Rough figures, taken from calculations and perturbed at random.

Approximate r2SCAN | sulfur substituted for nitrogen at the interface of In0.25Ga0.75N grown on GaN(0001) (2.85×10¹⁴ atoms/cm²) | relative energy (N site in bulk-like In0.25Ga0.75N vs. main interface site) | 0.17 eV
If approximate r2SCAN is used for scandium substituted for gallium or indium at the interface between In0.5Ga0.5As and the InP(001) substrate (1.43×10¹⁴ atoms/cm²), the resulting dopant energy when replacing indium in the seventh atomic layer on the InP side, referenced to the principal interface site is 0.06 eV.
The approximate r2SCAN number for the E(Si site, 3rd atomic layer of Si) − E(main interface site) of substitutional Te on Ge or Si sites at the Si0.5Ge0.5/Si(111) interface (1.95×10¹⁴ atoms/cm²) (remark: the alloy is an ordered stand-in) is about 0.1 eV.
Approximate HSE06 ΔE (main interface site → interstitial site in bulk In0.5Al0.5As) for In0.5Al0.5As on In0.5Ga0.5As(001) with Cu incorporated interstitially at the interface (1.44×10¹⁴ atoms/cm²): 0.01 eV.
The relative energy ΔE (Si site, Si atomic layer 6, main interface site = 0) for the Ge/Si(111) heterojunction with Se on an interfacial Ge or Si site (1.95×10¹⁴ atoms/cm²), according to approximate r2SCAN, is 0.0 eV.
Approximate HSE06 predicts the energy on the Ge site in the first atomic layer of Si0.5Ge0.5 relative to the main interface site for antimony replacing germanium or silicon at the interface of Si0.5Ge0.5 grown on (001)-oriented germanium (1.55×10¹⁴ atoms/cm²) (remark: the alloy is an ordered stand-in) to be about 0.00 eV.
According to approximate HSE06, the E(Ge site, 1st atomic layer of Ge) − E(main interface site) for Bi in place of Ge at the interface of GaAs on Ge(110) (1.46×10¹⁴ per cm²) equals about 0.0 eV.
With exchange and correlation described by approximate HSE06, the E_rel (Ge site, Si0.25Ge0.75 atomic layer 2, main interface site = 0) for antimony replacing germanium or silicon at the interface between the Ge layer and the Si0.25Ge0.75(001) substrate (1.59×10¹⁴ atoms/cm²) (remark: the alloy is an ordered stand-in) is 0.0 eV.
Based on approximate HSE06, the energy on the As site in the first atomic layer of In0.5Ga0.5As relative to the main interface site for S in place of As at the interface of In0.5Al0.5As on In0.5Ga0.5As(001) (1.44×10¹⁴ per cm²) is estimated at about 0.0 eV.
The entry for the Si/Si0.75Ge0.25(001) heterostructure with Tl replacing an interfacial Ge or Si atom (1.66×10¹⁴ atoms/cm²) (remark: the alloy is an ordered stand-in) records the approximate r2SCAN relative energy (Si site in bulk-like Si0.75Ge0.25 vs. main interface site) as 0.1 eV.
System: Te in place of Ge or Si at the interface of Si0.5Ge0.5 on Si(110) (1.19×10¹⁴ per cm²) (remark: the alloy is an ordered stand-in); functional: approximate r2SCAN; E(Si site, 3rd atomic layer of Si) − E(main interface site): 0.1 eV.
Result for boron substituted for aluminum or gallium at the interface between Al0.25Ga0.75As and the GaAs(001) substrate (1.56×10¹⁴ atoms/cm²), approximate HSE06 level, relative energy (Ga site in bulk-like GaAs vs. main interface site): 0.03 eV.
For the E(Si site, 1st atomic layer of Si) − E(main interface site) of N in place of Si at the interface of GaP on Si(001) (1.69×10¹⁴ per cm²) (remark: another sort of site lies lower), approximate r2SCAN yields 1.2 eV.
Approximate r2SCAN relative energy (As site in bulk-like In0.5Ga0.5As vs. main interface site) for Bi in place of As or P at the interface of In0.5Ga0.5As on InP(001) (1.43×10¹⁴ per cm²): about -0.05 eV.
Next is interstitial H at the Si0.75Ge0.25/Si(001) interface (1.69×10¹⁴ atoms/cm²) (remark: the alloy is an ordered stand-in), where approximate HSE06 puts the ΔE (main interface site → interstitial site in bulk Si0.75Ge0.25) at about 0.00 eV.
Based on approximate r2SCAN, the E(Si site, 3rd atomic layer of Si) − E(main interface site) for substitutional Tl on Ge or Si sites at the Si0.5Ge0.5/Si(111) interface (1.95×10¹⁴ atoms/cm²) (remark: the alloy is an ordered stand-in) is estimated at about 0.20 eV.
Turning to Al0.25Ga0.75N on GaN(0001) with H incorporated interstitially at the interface (2.85×10¹⁴ atoms/cm²), the approximate HSE06 E_rel of the interface interstitial vs. the main interface site amounts to about -0.02 eV.
